These calculated values have been blurred a little, so none is exact

crystal & symmetry & system & method & binding energy (positive if they attract) (Ga_Al(0) + O_N(-1) → Ga_Al–O_N(-1)) [eV] \\
\hline
wurtzite AlN & P63mc & Ga on Al's site next to O on N's site & approximate DFT-HSE06 & 0.88 \\